Estimates for ideal, clean interfaces

Within ML-predicted r2SCAN+rVV10, TiSi2 (010) [Cmcm] deposited on cubic ScN (100) (remark: this method failed a lab check: work of separation) is found to have a work of separation of 1.8 J/m2. P6/mmm LaCu2(10-10) on Pm-3m VTc(110) was studied in ML-predicted r2SCAN+rVV10, where its work of separation equals 3.4 J/m2. Within ML-predicted r2SCAN+rVV10, P63/mmc Sr(10-10) on P4132 Ta3Al2C(100) is found to have a work of separation of 2.1 J/m2. Within ML-predicted r2SCAN+rVV10, TaN (10-10) [P-62m] deposited on rhombohedral Ba2BiSbO6 (10-11) (remark: this method failed a lab check: work of separation) is found to have a work of separation of 3.1 J/m2. cubic ZrW2 (110) deposited on orthorhombic Ir2Si (001) was studied in ML-predicted r2SCAN+rVV10, where its work of separation equals 5.8 J/m2. Within ML-predicted r2SCAN+rVV10, Os(0001) on TiSi2(111) (C49 structure) (remark: this method has passed no lab check, and failed one on pairs that react) is found to have a work of separation of 4.1 J/m2. Fm-3m Ag(111) on Pnma Ni2Si(001) was studied in ML-predicted r2SCAN+rVV10, where its work of separation equals 2.4 J/m2. rhombohedral Zr3O (0001) deposited on trigonal PtSe2 (0001) was studied in ML-predicted r2SCAN+rVV10, where its work of separation equals 2.3 J/m2. Within ML-predicted r2SCAN+rVV10, cubic PrMg (111) deposited on trigonal TiSe2 (0001) is found to have a work of separation of 2 J/m2. Within ML-predicted r2SCAN+rVV10, cubic LuPd (110) deposited on orthorhombic Ca2SnO4 (101) (remark: this method failed a lab check: work of separation) is found to have a work of separation of 2.1 J/m2. tetragonal CoSn2 (101) deposited on cubic SrO (100) was studied in ML-predicted r2SCAN+rVV10 (remark: this method failed a lab check: work of separation), where its work of separation equals 0.6 J/m2. Within ML-predicted r2SCAN+rVV10, La(001) on KBr(110) (rock salt structure) (remark: this method failed a lab check: a work of adhesion's change between two substrates) is found to have a work of separation of 0.5 J/m2.